# Properties predicted by machine learning for real and hypothetical materials

| Compound | Symmetry | System | Method | Remark | Result |
|---|---|---|---|---|---|
| 1L SnSe supported on Y(0001) | - | - | ML-r²SCAN+rVV10 with HSE06 band edges | this method failed a lab check | Schottky barrier Φ_n 0.7 eV |
| AlZn3CrB8S18 | P1 | - | ML-r²SCAN+rVV10 | - | electron effective mass m* 6 m_e |
| SrCaAs2O7 | P-1 | (12-2) surface | ML-DFT (r2SCAN) | - | ionization potential (IP) 7.3 eV |
| Ti₅Sb₃ | No. 62 | (101) facet | ML-DFT (r2SCAN) | - | r²SCAN adsorption energy of H₂O -1.2 eV |